Rough figures, taken from calculations and perturbed at random.

In this work, the binding energy (positive if they attract) (between neutral defects) for the fluorine-vacancy pair (FO–VO) in sinoite (disilicon dinitride oxide) (remark: the host may rearrange around F_O(0)) at the approximate DFT-HSE06 level is about -0.35 eV.
Going by approximate DFT-HSE06, the binding energy (positive if they attract) (between neutral defects) for the germanium-zinc pair (GeGa–ZnGa) in β-gallia (C2/m) should be 3.5 eV.
The short answer is that the approximate DFT-HSE06 binding energy (positive if they attract) (between neutral defects) for the hafnium-hydrogen pair (Hf_Si–Hᵢ) in α-quartz silicon dioxide is -0.04 eV.
Approximate DFT-HSE06 binding energy (positive if they attract) (between neutral defects) for the gallium-tin pair (GaGe–SnGe) in Ge (germanium): about 0.12 eV.
With approximate DFT-HSE06, the binding energy (positive if they attract) (between neutral defects) for the arsenic-arsenic pair (AsGa–AsGa) in GaAs (gallium(III) arsenide) (remark: the host may rearrange around As_Ga–As_Ga(0)) is 0.92 eV.
Approximate DFT-HSE06 | the aluminum-aluminum pair (AlSi–AlSi) in sinoite (disilicon dinitride oxide) | binding energy (positive if they attract) (between neutral defects) | about 0.0 eV
The approximate DFT-HSE06 number for the binding energy (positive if they attract) (between neutral defects) of the niobium-hydrogen pair (Nb_Hf–Hᵢ) in baddeleyite-type hafnium dioxide is 2.23 eV.
What does approximate DFT-HSE06 give for the binding energy (positive if they attract) (between neutral defects) of the manganese-lithium pair (Mn_Ga–Liᵢ) in GaN (gallium(III) nitride)? 1.93 eV.
The approximate DFT-HSE06 number for the binding energy (positive if they attract) (between neutral defects) of the oxygen-fluorine pair (O_N–Fᵢ) in GaN (gallium(III) nitride) (remark: F_i can rearrange into a lower defect) is 3.82 eV.
With approximate DFT-HSE06, the binding energy (positive if they attract) (between neutral defects) for the carbon-hafnium pair (CSi–HfSi) in quartz (silicon dioxide) (P3₂21) (remark: C_Si–Hf_Si can rearrange into a lower defect) is about 0.57 eV.
Result for the vacancy-hydrogen pair (V_C–Hᵢ) in diamond (carbon), approximate DFT-HSE06 level, binding energy (positive if they attract) (between neutral defects): 6.01 eV.
Q: What is the approximate DFT-HSE06 binding energy (positive if they attract) (between neutral defects) for the hafnium-titanium pair (HfZr–TiZr) in m-zirconium oxide? A: 0.3 eV.
Our approximate DFT-HSE06 estimate of the binding energy (positive if they attract) (between neutral defects) for the antimony-vacancy pair (SbSn–VO) in tetragonal rutile stannic oxide is 0.6 eV.
Next is La on Sr's site next to Mg on Ti's site in tetragonal SrTiO3 (I4/mcm) (remark: sensitive to the host's soft mode; the perfect host can distort, which the reference lacks; the host may rearrange around Mg_Ti(0)), where approximate DFT-HSE06 puts the binding energy (positive if they attract) (between neutral defects) at 2.3 eV.
The entry for the silicon-vacancy pair (SiLa–VLa) in hexagonal lanthanum(III) oxide (remark: the host may rearrange around Si_La–v_La(0); Si_La–v_La can rearrange into a lower defect; the host may rearrange around v_La(0)) records the approximate DFT-HSE06 binding energy (positive if they attract) (between neutral defects) as 3.83 eV.
For the binding energy (positive if they attract) (between neutral defects) for the yttrium-hydrogen pair (Y_Hf–Hᵢ) in tetragonal HfSiO₄ (hafnium orthosilicate) (I4₁/amd), the approximate DFT-HSE06 value is 6.23 eV.
